- monoclinic GaAl2P3 in Cc, Ca incorporated on the Ga sublattice (Ca_{Ga}): ML-DD-RSH-CAM (remark: further charges may be stable) ε(0/−) − Ev 0.4 eV